Machine-learning estimates, not calculations

compound  symmetry  case  functional  remark  result
tetragonal SrTiO3  -  La_Sr-Mn_i complex  ML-HSE06  -  binding energy (positive if they attract) (La_Sr(+1) + Mn_i(0) → La_Sr–Mn_i(+1)) -0.03 eV
wurtzite ZnO  -  Cl at an O site paired with a C interstitial  ML-HSE06  -  pair binding energy for a Fermi level at mid-gap -0.75 eV
wurtzite AlN  P63mc  nearest-neighbor pair of Sn on the Al site and an As_N substitution  ML-predicted HSE06  -  charge-conserving binding energy for As_N(0) + Sn_Al(+1) → As_N–Sn_Al(+1) 0.24 eV
h-BN  P63/mmc  complex of the Nb-on-B substitution and the Cr_i defect at nearest-neighbour separation  ML-HSE06  -  binding energy of the neutral pair 2.81 eV
alpha-quartz SiO2  P3221  nearest-neighbor pair of interstitial carbon and substitutional zirconium on the silicon sublattice  ML-estimated HSE06  -  pair binding energy (Zr_Si(0) + C_i(0) → Zr_Si–C_i(0)) 0.72 eV
β-Si3N4  -  Ga-on-Si substitution paired with one As atom in place of a host Si atom at nearest-neighbour distance  surrogate HSE06  shallow levels aren't counted  0/-2 level, VBM-referenced 4.07 eV
α-Al2O3  -  complex of the Be_Al substitutional defect and Be occupying one Al site at nearest-neighbour separation  estimated HSE06  -  reaction energy gain for Be_Al(0) + Be_Al(+1) → Be_Al–Be_Al(+1) 1.01 eV
wurtzite GaN  P63mc  Mn on Ga's site next to Ti on Ga's site  ML-HSE06  -  binding energy (positive if they attract) (Mn_Ga(-1) + Ti_Ga(+1) → Mn_Ga–Ti_Ga(0)) 0.66 eV
bixbyite In2O3  Ia-3  nitrogen on the oxygen site next to strontium in place of one indium atom  ML-HSE06  -  binding energy (positive if they attract) (Fermi level at mid-gap) 1.66 eV
silicon  -  interstitial Cu in the first coordination shell of the Li interstitial  surrogate HSE06  -  binding energy at E_F = the valence band's top -0.23 eV
cubic Sc2O3  -  C_Sc-Ca_Sc complex  ML-HSE06  shallow levels aren't counted  E(-2/-4) − E_VBM 5.05 eV
anatase TiO2  -  C on O's site next to Ca on Ti's site  ML-predicted HSE06  shallow levels aren't counted  +2/0 ionization level above the VBM 3.29 eV
monoclinic ZrO2  -  first-neighbour pair formed by Re occupying one Zr site and the O monovacancy  ML-predicted HSE06  -  binding energy of the pair in charge state +1 0.63 eV
MgO  Fm-3m  Li-on-Mg substitution paired with one Cu atom in an interstitial position at nearest-neighbour distance  surrogate HSE06  -  binding energy for Li_Mg(0) + Cu_i(+2) → Li_Mg–Cu_i(+2) 1.73 eV
HfZrO4  Pc  interstitial Cr atoms carrying total charge +3, ordered ferroelectric  ML-estimated HSE06  -  activation energy for migration 2.45 eV
zircon, ZrSiO4  -  N_int in the -1 charge state  ML-predicted r2SCAN  -  migration barrier 1.27 eV